formula & symmetry & method & result \\
\hline
Sr2Cu2Cd2S5 & C2/m & ML-hybrid DFT (HSE06) & ion-clamped dielectric constant 5.6 \\
Ba2LuO3(O2) & Pmn21 & ML-PBE0 & ion-clamped dielectric constant 3.5 \\
Sr3Mo2O9 & C2/c & ML-HSEsol & ion-clamped dielectric constant 4.4 \\
KInF4 & Cm & ML-DFT (r2SCAN) & ion-clamped dielectric constant (r²SCAN) 2.1 \\